Output of a DFT surrogate for real and hypothetical materials:

We ran ML-r2SCAN+U on Rb<sub>3</sub>ScNb<sub>2</sub>O<sub>8</sub> (space group P4/mnc) (remark: without LO-TO splitting) and found that its maximum zone-center phonon frequency (no LO-TO splitting) is 917 1/cm.